non-crystalline Si24.9Al10.2O65 by ML-r²SCAN (remark: a learned potential made the glass) => low-frequency dielectric constant 4.57
amorphous Si72P18Na5Ba5 oxide by ML-r²SCAN (remark: a learned potential made the glass) => low-frequency dielectric constant 4.68